Surrogate-model predictions

Q: What does estimated r²SCAN+rVV10 give for YScO3(100) (Pnma) on top of CaSnO3(10-14) (R-3)?
A: The separation work is 2.31 J m-2.

Task: estimate the estimated r²SCAN+rVV10 result for Hf3Te2(001) (I4/mmm) on top of SrMoO4(001) (I4_1/a) (remark: this method failed a lab check: work of separation).
Answer: separation work 0.42 J m-2

Task: estimate the estimated r²SCAN+rVV10 result for the Ce(001)–TaC(110) (rock salt structure) interface (remark: this method has passed no lab check, and failed one on pairs that react).
Answer: ideal work of separation (W_sep) 4.5 J m-2

Task: estimate the estimated r²SCAN+rVV10 result for Pm-3m Ti3AlC(100) on P4/nmm TaMoN(001).
Answer: separation work 4.48 J m-2

Task: estimate the estimated r²SCAN+rVV10 result for NbIr(101) (P4/mmm) on top of SnSe2(0001) (P-3m1) (remark: this method failed a lab check: work of separation).
Answer: separation work 2.86 J m-2

Q: What does estimated r²SCAN+rVV10 give for the Ni(001)–Ti-terminated Ti3AlC2(0001) (312 MAX structure) interface (remark: this method has passed no lab check, and failed one on pairs that react)?
A: The ideal work of separation (W_sep) is 5.29 J m-2.

Task: estimate the estimated r²SCAN+rVV10 result for SiC2N4(100) (Pn-3m) on top of YN(100) (Fm-3m).
Answer: separation work 0.99 J m-2

Q: What does estimated r²SCAN+rVV10 give for SrHg(110) (Pm-3m) on top of TaSi2(10-10) (P6_422)?
A: The separation work is 2.04 J m-2.

Task: estimate the estimated r²SCAN+rVV10 result for Co2MnGe(110) (Fm-3m) on top of SiC2N4(110) (Pn-3m) (remark: this method failed a lab check: work of separation).
Answer: separation work 0.87 J m-2

Task: estimate the estimated r²SCAN+rVV10 result for Mo2N(100) (I4_1/amd) on top of Fe2O3(01-12) (R-3c) (remark: this method failed a lab check: work of separation).
Answer: separation work 1.83 J m-2

Q: What does estimated r²SCAN+rVV10 give for Ti2Se(100) (Pnnm) on top of Tb(10-11) (P6_3/mmc)?
A: The separation work is 2.9 J m-2.

Q: What does estimated r²SCAN+rVV10 give for Sr3GeO(100) (Pnma) on top of PbTiO3(110) (Pm-3m)?
A: The separation work is 1.4 J m-2.